Formula; Theory; Remark; n-type barrier height [eV]
ScNi2 on AlN(000-1); ML-r2SCAN with HSE06 band edges; this method failed a lab check; 1.49
NbNi3 contact to CdSe(0001); ML-r2SCAN with HSE06 band edges; this method failed a lab check; -0.34
AuCu contact to CdTe(001); ML-r2SCAN with HSE06 band edges; this method failed a lab check; 0.39
NbB2 on AlP(001); ML-r2SCAN with HSE06 band edges; this method failed a lab check; 0.58
LaIr2 contact to Ge(111); ML-r2SCAN with HSE06 band edges; this method failed a lab check; 0.51
IrO2 on 3C-SiC(001); ML-r2SCAN with HSE06 band edges; this method failed a lab check; 0.62
Ti3Ir contact to GaN(10-10); ML-r2SCAN with HSE06 band edges; this method failed a lab check; 0.69
IrTe2 contact to Ga2AsP(001); ML-r2SCAN with HSE06 band edges; this method failed a lab check; 1.27
HfPd3 on AlGaSb2(001); ML-r2SCAN with HSE06 band edges; this method failed a lab check; 0.53
ScRh3 contact to 6H-SiC(000-1); ML-r2SCAN with HSE06 band edges; this method failed a lab check; 0.92
ZrOs2 contact to Ge(110); ML-r2SCAN with HSE06 band edges; this method failed a lab check; 0.45
Rh2Si contact to H-terminated diamond(110); ML-r2SCAN with HSE06 band edges; this method failed a lab check; 4.91